Estimates, from a fitted model

# ML-estimated elastic stiffness c_11 [GPa]; ML-estimated melting point [K]; ML-estimated energy of formation [eV/atom]; ML-estimated Debye temperature Θ_D [K]
V0.23Cr0.77O2: 300 1693 -2.22 663
Al0.8Rh6.17Ir0.15W0.88: 410 2043 -0.33 429
La3.05Ce0.95Ge3: 100 1646 -0.91 226
Rb2GaF5: 49 1014 -3.05 241
Re0.07Sn0.93 (Im-3m): 80 673 -0.02 194
Yb3Mg3As5: 120 1639 -1.10 262
PrCu1.3In0.7: 100 1176 -0.37 228
Sm0.1Nb0.9: 200 2107 0.00 238